Machine-learning estimates, not calculations

Compound; Space group; System; Functional; Result
monoclinic HfO2; -; Cu_Hf substitutional defect adjacent to a vacancy on the O sublattice; surrogate HSE06; binding energy (positive if they attract) (between neutral defects) 6.97 eV
4H-SiC; -; Ga_Si substitutional defect and Cu occupying one C site side by side; surrogate HSE06; charge-conserving binding energy for Cu_C(+1) + Ga_Si(0) → Cu_C–Ga_Si(+1) 1.51 eV
cubic Y2O3; -; B substituting for Y paired with the As-on-O substitution at nearest-neighbour distance; ML-HSE06; complex binding energy, As_O(-1) + B_Y(-2) → As_O–B_Y(-3) 1.14 eV
wurtzite GaN; -; P on N's site next to Ta on Ga's site; estimated HSE06; complex binding energy with E_F at mid-gap 0.04 eV
rhombohedral LaAlO3; R-3c; nearest-neighbour configuration of one Fe atom in place of a host La atom and the N_O substitutional defect; ML-estimated HSE06; binding energy of the pair in charge state +5 0.94 eV
β-Ga2O3; -; vacancy of O next to interstitial Ga; ML-predicted HSE06; binding energy, neutral complex from neutral partners 1.12 eV
HfSiO4; I41/amd; first-neighbour pair formed by the F_O substitutional defect and one Mn atom in place of a host Si atom; ML-predicted HSE06; pair binding energy at total charge -1 1.74 eV
silicon; -; substitutional palladium on the silicon sublattice paired with interstitial nitrogen; ML-estimated HSE06; energy released by the reaction Pd_Si(-1) + N_i(0) → Pd_Si–N_i(-1) 1.5 eV